compound, symmetry, system, method, remark, transition level above valence band (+1/0) [eV]
caesium oxalate, "P2_1/c, no. 14", N substituting for O, ML-HSE06, further charges may be stable, 2.60
AgCuHgSiSe4, "I-4, no. 82", Sr substituting for Ag, ML-DD-RSH-CAM, further charges may be stable, 1.11
CaZn3O4, "Cm, no. 8", N substituting for O, ML-HSE06, further charges may be stable, 0.72
CaCdO2, "Cm, no. 8", Pr substituting for Cd, ML-r2SCAN with HSE06 band edges, further charges may be stable; 4f levels left out, 2.45
CaF2, Pnma, interstitial H, ML-DD-RSH-CAM, further charges may be stable, 8.17
CsCu2VSe4, "P-1, no. 2", vanadium-on-Cu antisite, ML-HSE06, further charges may be stable, 0.81
Cu2ZnSiTe3S, Cm, Al on Zn's site, ML-r2SCAN with HSE06 band edges, further charges may be stable, 1.06
CsSnSe3, "P-1, no. 2", interstitial H, ML-r2SCAN+rVV10 with HSE06 band edges, further charges may be stable, 1.42